# Approximate values from a learned model for materials that may not exist (not first-principles results)

When a (103)-oriented Rb4TlSbCl12 surface [I41/amd] is calculated with ML-r2SCAN+rVV10, the γ_surf is 0.2 J m⁻². When the (11-2) surface of C20H10F6 [C2/c] is calculated with ML-r2SCAN+rVV10, the γ_surf is 0.1 J m⁻². We ran ML-r2SCAN+rVV10 on a (001)-oriented AgBiPtTe3 surface [Pnma] and found that its γ_surf is 0.4 J m⁻². We ran ML-DFT (r2SCAN) on a (11-20)-oriented Dy6Al3Sn7 surface [P-6] and found that its γ_surf is 1.0 J m⁻². We ran ML-r2SCAN+rVV10 on the (60-1) surface of GeSiH3 [C2/m] and found that its γ_surf is 0.1 J m⁻². When a (212)-oriented Ti5Rh3 surface [P4/mmm] is calculated with ML-DFT (r2SCAN), the γ_surf is 2.2 J m⁻². We ran ML-DFT (r2SCAN) on a (112)-oriented Sn15PdS32 surface [I4] and found that its γ_surf is 0.4 J m⁻². We ran ML-DFT (r2SCAN) on the (10-10) surface of Sc2NSe [P63/mmc] and found that its γ_surf is 1.0 J m⁻². When the (100) surface of CuSc2TeO6 [P42/mnm] is calculated with ML-r2SCAN+rVV10, the γ_surf is 0.8 J m⁻². We ran ML-DFT (r2SCAN) on the (100) surface of Ag4AlSbO6 [Pmn21] and found that its γ_surf is 0.9 J m⁻². We ran ML-r2SCAN+rVV10 on the (211) surface of Nb4Fe7Al6 [Im-3m] and found that its γ_surf is 2.6 J m⁻². When the (10-10) surface of W8Se11S14 [P-3] is calculated with ML-r2SCAN+rVV10, the γ_surf is 1.0 J m⁻².